Output of a DFT surrogate.

Calculations on monoclinic Mg2CoNiSnGe (Pm, No. 6) with ML-rev-vdW-DF2 yield an E_form of -0.24 eV/atom.
Calculations on amorphous (HfO2)0.81(GeO2)0.11(ZrO2)0.08 with ML-r2SCAN+rVV10 (remark: a learned potential made the glass) yield an energy of formation ΔE_f of -3.51 eV/atom.
Calculations on Ba2SnC6O6N6 (R-3) with ML-r2SCANh yield a predicted bandgap of 4.65 eV.
With ML-DFT (r2SCAN), we obtain for monoclinic CaBiNbO5 (P2_1/c, No. 14) a G-modulus of 31.2 GPa.
Calculations on La3LuAl2Zn2O11 (P222) (temperature: 300) with ML-DFT (r2SCAN) yield a directionally averaged lattice thermal conductivity κ_l at room temperature for a monoisotopic composition (Peierls–Boltzmann equation, r2SCAN) of 2.97 W/m·K.
With ML-r2SCAN+rVV10, we obtain for monoclinic Zn3Si3BAs7 (P2_1/c, No. 14) (temperature: 300) a directionally averaged lattice thermal conductivity κ_l at room temperature for a monoisotopic composition (Peierls–Boltzmann equation, r2SCAN) of 16.1 W/m·K.
Calculations on trigonal Hg2S3I2Br2 (P-3m1, No. 164) with ML-r2SCAN+D4 yield a predicted bandgap of 1.51 eV.
With ML-DFT (r2SCAN), we obtain for trigonal BaCeVPO8 (P-3m1, No. 164) an effective mass of a hole (m*_h) of 2.76 mₑ.
Calculations on cubic SiC2N4(100)/cubic C(100) with ML-r2SCAN+rVV10 (remark: this method failed a lab check) yield a work of separation of 2.34 J/m^2.
With ML-DFT (r2SCAN), we obtain for orthorhombic Pb2Ge (Pnma, No. 62) an average linear thermal expansivity at room temperature of 17.5 10⁻⁶/K.
Calculations on Ca2Bi10O17 (P1) with ML-DFT (r2SCAN) yield an effective mass of electrons of 1.29 mₑ.
With ML-DFT (r2SCAN), we obtain for trigonal CsKTcF6 (P-31c, No. 163) an effective mass of a hole (m*_h) of 48 mₑ.